Learned estimates of DFT results for materials that may not exist:

Au and Zn on each other's sites in Hf4AuZn3 (P4/mmm) (charge: 0) was studied in ML-DFT (r2SCAN), where its formation energy of a close antisite pair equals 0.09 eV.
Ga7Cu15Sn4S3O15 (R-3m, No. 166) was studied in ML-r2SCAN+rVV10, where its ΔEf equals -1.02 eV per atom.
Within ML-DFT (r2SCAN), MnSb (P63/mmc, No. 194) is found to have a resistivity ρ at 300 K of 19.4 μΩ·cm.
TaSiSrOxNy glass (Ta:Si:Sr = 60:31:9, O:N = 65:35) was studied in ML-DFT (r2SCAN) (remark: a learned potential made the glass), where its predicted energy gap including band tails equals 2.54 eV.
Within ML-DFT (PBEsol), the (210) surface of Ta (P42/mnm) is found to have a surface energy per unit area of 2.93 J/m².
Within ML-r2SCAN+rVV10, Ag2Pt3S4 (P21/c) is found to have a bulk modulus B0 of 110 GPa.
Sr5W3O14 (Cc, No. 9) was studied in ML-DFT (r2SCAN), where its me* equals 2.22 m₀.
Ba4Te3S (P2/c, No. 13) was studied in ML-hybrid DFT (HSE06), where its high-frequency dielectric constant ε∞ equals 5.06.
Within ML-DFT (r2SCAN), SrMnInP2 (I-4m2, No. 119) is found to have a shear elastic modulus of 24.3 GPa.
Vacancy-mediated Ta self-diffusion in Hf3Ta3C5 (Cm, No. 8) (path: the easiest) was studied in ML-r2SCAN on a learned potential's paths, where its activation energy for migration equals 4.53 eV.
the β-AlGa0.5In0.5O3/β-In0.5Al0.5GaO3 interface grown on β-Al1.5In0.25Ga0.25O3(010) was studied in an ML model of a dielectric-dependent hybrid with spin–orbit coupling (remark: this method failed a lab check), where its hole barrier from β-AlIn0.5Ga0.5O3 into β-Al0.5In0.5GaO3 equals -0.26 eV.
Within ML-DFT (r2SCAN), Ba4Li2YPuO8 (Cmc21, No. 36) is found to have a high-frequency dielectric constant ε∞ of 4.28.